Estimates, from a fitted model

# ML-estimated thermal conductivity k [W/(m K)]; ML-estimated volume modulus [GPa]; ML-estimated Debye characteristic temperature [K]; ML-estimated atomic volume [Å³]; ML-estimated hardness [GPa]
O0.4Te0.6As0.968 = 0.98 28.9 190 23.8 1.58
Cd0.29Hg0.71Te = 1.01 41.6 140 33.8 0.428
InSb0.01P0.99 = 33.6 69 300 25.4 4.79
Cu0.55Ag0.4Ga0.01In0.99Te2 = 1.69 38.8 180 30.9 1.61
MnP3 = 10.1 111 620 14.45 9.4
IrLa2LiS6 = 1.40 72 270 20.5 3.44
O6Rb2TeZr = 5.4 142 530 13.83 8.0
Cl3Cs3Dy2I6 = 0.408 14.0 120 41.2 0.75
SnY3Li11S12 = 1.68 46.8 390 18.63 2.69
RbLaTi2O6 = 2.10 122 480 12.78 6.9
Tl3AsTe3 = 0.374 18.0 98 32.5 0.58
GdMn4B3O10 = 2.36 138 490 10.82 6.8
HoKSe2 = 2.80 40.4 240 28.5 1.62
Al8Cd4Sm = 21.4 73 340 19.56 4.43
Zr0.72Ti0.28CoSb = 11.9 133 390 18.13 7.8
RbSiBiO5 = 1.96 75 340 15.08 4.87
EuI3 = 0.95 17.0 120 39.8 0.78
Fe1.8Ga1.2O4 = 7.7 175 530 10.67 8.9
SnHgS2 = 1.74 26.9 160 24.3 0.95
Ge0.1Mg2Si0.9 = 4.71 55 570 21.4 5.3
Zr6ZnPt3N4 = 8.5 207 360 14.44 10.4
CsMgH12O6F3 = 1.14 19.4 320 10.31 1.07
Bi2K3I6Cl3 = 0.276 14.2 130 39.1 0.54
Zr0.99Y0.01O1.926 = 6.7 178 580 11.43 11.0
Sc5BrO7 = 5.5 147 560 13.23 8.2
BiRhNa = 11.3 46.3 180 22.5 2.06
Cr3K7S8 = 1.53 25.9 240 26.3 1.57
Ho2As7Pt12 = 5.8 171 210 16.85 4.31
BaCa3OSb2 (I4mm) = 1.23 45.8 260 28.0 3.12
Eu5N10Se2Br3 = 3.30 57 250 17.91 3.94
MnAsSe3 = 3.41 32.6 190 23.8 1.48
CeK2F5 = 1.58 41.1 300 17.39 2.17